Surrogate-model predictions

formula; system; functional; E_bind (energy cost of separating the pair) for Pt_{C}⁰ + Si_{C}⁰ ⇌ (Pt_{C}–Si_{C})⁰ [eV]
4H-SiC; Pt_{C}-Si_{C}; surrogate HSE06; 0.4